Predictions of a model fitted to DFT for possibly hypothetical materials (not first-principles results).

VH2/InAlAs2(001) / ML-r²SCAN with HSE06 band edges (remark: this method failed a lab check) / electron barrier: 0.4 eV
Pt3Ga/GaN(000-1) / ML-r²SCAN with HSE06 band edges (remark: this method failed a lab check) / electron barrier: 1.5 eV